Estimates from a network trained on simulations for materials that may not exist (not simulated directly)

Within ML-r2SCAN+rVV10, amorphous (SiO2)0.788(B2O3)0.194(P2O5)0.018 (remark: a learned potential made the glass) is found to have a Young's modulus of 47.5 GPa.
amorphous Ge53Sc36Si11 oxynitride with 50% N was studied in ML-r2SCAN+rVV10 (remark: a learned potential made the glass), where its mass per unit volume equals 4.23 g cm⁻³.